Machine-learning estimates, not calculations

crystal & theory & remark & W_sep [J/m2] \\
\hline
Ag(001)/MnP-type PtSi(111) interface & ML-r2SCAN+rVV10 & this method has passed no lab check, and failed one on pairs that react & 2.1 \\
film of orthorhombic BaAg2(112) on orthorhombic Pd3S(110) & ML-r2SCAN+rVV10 & - & 2.63 \\
film of hexagonal TiB2(10-12) on cubic InSb(110) & ML-r2SCAN+rVV10 & this method failed a lab check: work of separation & 1.88 \\
Pnma MoGe2(100) on P63/mmc Zr2InN(0001) & ML-r2SCAN+rVV10 & - & 4.05 \\
film of t-HfO2(101) on orthorhombic TcP3(100) & ML-r2SCAN+rVV10 & - & 0.86 \\
film of tetragonal MoSi2(110) on 413 MAX phase AlTi4N3(0001) & ML-r2SCAN+rVV10 & - & 5.05 \\
Fm-3m ThN(111) on P-6m2 LiPd(0001) & ML-r2SCAN+rVV10 & - & 3.84 \\
film of cubic YB6(110) on rhombohedral RbSmO2(10-11) & ML-r2SCAN+rVV10 & this method failed a lab check: work of separation & 1.5 \\
Cd(0001)/GeO2(100) (rutile type) interface & ML-r2SCAN+rVV10 & this method failed a lab check: a work of adhesion's change between two substrates & 0.53 \\
film of orthorhombic SrZrO3(101) on cubic CdS(100) & ML-r2SCAN+rVV10 & - & 1.1 \\
Mo(110) on TaN(10−11) (ε-TaN structure) & ML-r2SCAN+rVV10 & this method has passed no lab check, and failed one on pairs that react & 4.12 \\
film of wolframite-type ZnWO4(010) on cubic BeS(110) & ML-r2SCAN+rVV10 & - & 0.8 \\
film of β-Co(111) on D8m W5Si3(100) & ML-r2SCAN+rVV10 & - & 2.95 \\
Pt3Sn(111)/C49-type HfSi2(101) interface & ML-r2SCAN+rVV10 & this method has passed no lab check, and failed one on pairs that react & 3.35 \\
P4/mmm CoPt(001) on P-6m2 WC(10-10) & ML-r2SCAN+rVV10 & - & 4.92 \\
film of orthorhombic WTe2(001) on hexagonal NiSb(0001) & ML-r2SCAN+rVV10 & - & 1.39 \\
Cu3Au(111)/CuAl2-type Ni2B(112) interface & ML-r2SCAN+rVV10 & this method has passed no lab check, and failed one on pairs that react & 3.46 \\
film of skutterudite IrSb3(110) on α-CaF2(110) & ML-r2SCAN+rVV10 & - & 0.49 \\
film of MAX-phase Ti2GaN(10-11) on cubic MgSe(100) & ML-r2SCAN+rVV10 & this method failed a lab check: work of separation & 1.01 \\
P4/mbm Ta3B2(111) on F-43m TiCoSb(110) & ML-r2SCAN+rVV10 & this method failed a lab check: work of separation & 3.56 \\
film of Mn5Si3-type Y5Si3(0001) on trigonal La2O2Se(0001) & ML-r2SCAN+rVV10 & this method failed a lab check: work of separation & 1.36 \\
Fm-3m LuS(100) on Fm-3m ScSb(100) & ML-r2SCAN+rVV10 & - & 0.94 \\
film of body-centered cubic V(110) on monoclinic PbTi3O7(001) & ML-r2SCAN+rVV10 & this method failed a lab check: work of separation & 3.11 \\
film of tetragonal RbAlF4(100) on orthorhombic Ca2Sn(100) & ML-r2SCAN+rVV10 & - & 0.69 \\
film of tetragonal Ta2Se(001) on cubic TaN(100) & ML-r2SCAN+rVV10 & - & 1 \\
AgMg(110)/B-terminated CuAl2-type Ta2B(001) interface & ML-r2SCAN+rVV10 & this method has passed no lab check, and failed one on pairs that react & 2.62 \\
film of cubic Nb3Pt(110) on γ-Ni(110) & ML-r2SCAN+rVV10 & - & 4.77 \\
film of β-Mn-type Mo3Al2C(110) on D8m W5Si3(110) & ML-r2SCAN+rVV10 & - & 4.61 \\
R-3m RbDyO2(0001) on P-3m1 La2O3(01-11) & ML-r2SCAN+rVV10 & - & 0.21 \\
Cu(001)/B-terminated rhombohedral MoB2-type MoB2(0001) interface & ML-r2SCAN+rVV10 & this method has passed no lab check, and failed one on pairs that react & 3.41 \\
film of cubic LaMg2(111) on rhombohedral Ga2O3(01-12) & ML-r2SCAN+rVV10 & this method failed a lab check: work of separation & 2.44 \\
film of orthorhombic BaMgF4(010) on rhombohedral TlBiS2(10-14) & ML-r2SCAN+rVV10 & - & 0.51 \\